Estimated by a model fitted to DFT

Q: What does ML-r2SCAN+rVV10 give for a TeO2(101)/InBr(010) stack?
A: The work of separation is 0.4 J/m^2.

Task: estimate the ML-r2SCAN+rVV10 result for a ZnSiO3(110)/MgGeO3(110) stack.
Answer: work of separation 1.4 J/m^2

Q: What does ML-r2SCAN+rVV10 give for Ni(001)/rutile-type TiO2(101) (remark: this method failed a lab check: a work of adhesion's change between two substrates)?
A: The work of separation is 1.7 J/m^2.

Task: estimate the ML-r2SCAN+rVV10 result for a CuAl(001)/HoTe(100) stack.
Answer: work of separation 1.7 J/m^2

Task: estimate the ML-r2SCAN+rVV10 result for a ZrTe(10-10)/Ag2F(10-10) stack.
Answer: work of separation 0.7 J/m^2

Task: estimate the ML-r2SCAN+rVV10 result for C2/c V2Se9(110) on I-42d MgGeAs2(100).
Answer: work of separation 0.8 J/m^2

Task: estimate the ML-r2SCAN+rVV10 result for I4/mmm TiH2(101) on P21/c TlAsS2(001) (remark: this method failed a lab check: work of separation).
Answer: work of separation 0.8 J/m^2

Task: estimate the ML-r2SCAN+rVV10 result for an YPt3(110)/Pd4S(100) stack.
Answer: work of separation 3.5 J/m^2

Q: What does ML-r2SCAN+rVV10 give for a Pd2Si(0001)/Mn2Au(001) stack?
A: The work of separation is 3.1 J/m^2.

Q: What does ML-r2SCAN+rVV10 give for a ScNbO4(010)/SiO2(001) [I-42d] stack?
A: The work of separation is 2.5 J/m^2.

Q: What does ML-r2SCAN+rVV10 give for a Ta2B(101)/YSi(111) stack?
A: The work of separation is 3.2 J/m^2.

Q: What does ML-r2SCAN+rVV10 give for I4/mmm NbPd3(101) on Fm-3m TaN(100)?
A: The work of separation is 3.1 J/m^2.

Q: What does ML-r2SCAN+rVV10 give for Fm-3m TaN(100) on Fm-3m HoTe(100)?
A: The work of separation is 1.3 J/m^2.

Task: estimate the ML-r2SCAN+rVV10 result for a ScAlO3(100)/MgTiO3(10-14) stack.
Answer: work of separation 2.4 J/m^2

Q: What does ML-r2SCAN+rVV10 give for a BaMoO3(100)/PrPt2(100) stack?
A: The work of separation is 2.9 J/m^2.

Task: estimate the ML-r2SCAN+rVV10 result for a rhombohedral LaAlO3(11-20)/cubic ZnS(110) stack.
Answer: work of separation 1.3 J/m^2